Estimates, from a fitted model

# ML-estimated direct gap [electron volts]; ML-estimated melting point [kelvins]; ML-estimated coefficient of linear thermal expansion [10⁻⁶/K]
(SrH3ZrH3)3Bi2Br9 2.59, 700, 24.9
Cs2AgBiBr4.21I1.79 2.39, 810, 25.7
Al2WN4 3.69, 2000, 5.0
TeSe0.16O1.84 [P21/c] 3.51, 890, 17.7
Ru(SiP)3 1.84, 1600, 6.3
GeSbS 1.87, 870, 11.8
NaSc2FeO8 2.55, 1200, 12.5
Cs2AgBiBr5.37I0.63 2.51, 820, 25.7